Calculated results with some random noise added

W_i diffusion in diamond-cubic carbon [Fd-3m] (net charge 0) was studied in approximate r2SCAN, where its migration barrier (in all three dimensions) equals 3.79 eV.
Within approximate r2SCAN, Cu_i diffusion in diamond-cubic silicon [Fd-3m] (singly positive) is found to have a migration barrier (in all three dimensions) of 0.03 eV.
Within approximate HSE06, C_i diffusion in rutile stannic oxide [P4_2/mnm] (net charge +4) is found to have a migration barrier (along [0 0 1]) of 0.72 eV.
Ni migration by the vacancy mechanism in CaF2 [Fm-3m] (fluorite-type, on Ca's site, paired with a vacancy of Ca, charge -2, unpaired electrons: 2) was studied in approximate r2SCAN, where its migration barrier (in all three dimensions) equals 1.15 eV.
Al migration by the vacancy mechanism in TiO2 [P42/mnm] (rutile, on Ti's site, paired with a vacancy of Ti, charge -5) was studied in approximate r2SCAN (remark: The guest and the vacancy have formal charges of one sign, so they may repel, and be kept together only by the definition), where its migration barrier (in all three dimensions) equals 1.65 eV.
Cr migration by the interstitial mechanism in SiC [F-43m] (3C, charge +1, unpaired electrons: 5) was studied in approximate HSE06, where its migration barrier (in all three dimensions) equals 3.3 eV.
Diffusion of the Ti_In-Vac_In complex in zinc-blende indium(III) phosphide [F-43m] (doubly negative) was studied in approximate HSE06, where its migration barrier (in all three dimensions) equals 1.7 eV.
Within approximate r2SCAN, He migration by the interstitial mechanism in Rh [Fm-3m] (fcc) is found to have a migration barrier (in all three dimensions) of 0.01 eV.